1. Cd8TeSe7 [F-43m], migration of the cadmium interstitial, ion charge: 2, path: the easiest: ML-HSE06 on a learned potential's paths migration barrier 0.56 eV
2. Ta5Ti2NbGe10Sb6 [Pmm2], (100) surface: ML-r2SCAN+rVV10 surface energy σ 1.54 J m-2
3. Ta6Ru5Pd [P4mm], (102)-oriented surface: ML-DFT-r2SCAN vacuum work function 4.42 eV
4. interface of KTaO3 with Pb0.5Ba0.5SnO3, (001) orientation, at the in-plane lattice constant of SrTiO3: an ML model of a dielectric-dependent hybrid + SOC (remark: this method failed a lab check) conduction-band offset (second layer minus the first layer) -0.19 eV
5. ScRh6As4 [P-6m2], vacancy-mediated rhodium self-diffusion, path: the easiest: ML-r2SCAN on a learned potential's paths migration barrier 1.89 eV
6. Sr3Al9Ir2Pt [P-1]: ML-DFT-r2SCAN plasma energy 2.66 eV
7. Ta5Si3 on top of β-Ga2O3 (001): ML-r2SCAN with HSE06 band edges (remark: this method failed a lab check) n-SBH 0.28 eV
8. BaSr3Cu18Si8Ni6 [P3m1]: ML-DFT-r2SCAN unscreened plasma frequency ω_p from the r²SCAN functional 3.74 eV
9. antimony in silver at 450 K: ML-DFT-r2SCAN free energy change per solute atom on segregation from the bulk to grain boundaries -0.19 eV
10. Rb2CrSe3 [Cmcm], (001)-oriented surface: ML-r2SCAN+rVV10 vacuum work function 4.03 eV
11. Ga29.1Zn13.7O57.3 glass: ML-r2SCAN+rVV10 (remark: a learned potential made the glass) Young's modulus of elasticity 103 GPa
12. Al6V2Ge24Mo [Cmcm]: ML-DFT-r2SCAN E_form 0.01 eV/atom
13. CrSiP3O11 [C2]: ML-DFT-HSE06 electronic contribution to the dielectric constant 2.63
14. Hf2Ag2N [R-3m], (20-25) surface: ML-DFT-r2SCAN surface energy σ 1.46 J m-2
15. La2RhAl3 [P63/mmc], (10-11)-oriented surface: ML-RPBE energy of sulfur adsorption with the revised Perdew–Burke–Ernzerhof (RPBE) functional -2.68 eV
16. CsHf2Br9 [P2/c]: ML-r2SCAN+rVV10 E_form -1.70 eV/atom